Surrogate-model predictions

formula, system, method, result
monoclinic HfO2, W_Hf substitutional defect and substitutional W on the Hf site side by side, estimated HSE06, binding energy for E_F pinned at the conduction band's bottom -0.29 eV
α-quartz SiO2, complex of Li in place of one Si atom and interstitial C, estimated HSE06, reaction energy gain for Li_Si(-1) + C_i(+1) → Li_Si–C_i(0) 5.14 eV
4H-SiC, single N interstitial and the Na-on-C substitution on neighbouring sites, surrogate HSE06, charge-neutral pair binding energy 2.29 eV
sapphire (Al2O3), V_Al defect and the Se-on-O substitution on neighbouring sites, ML-predicted HSE06, binding energy (positive if they attract) (Se_O(+2) + v_Al(0) → Se_O–v_Al(+2)) 6.08 eV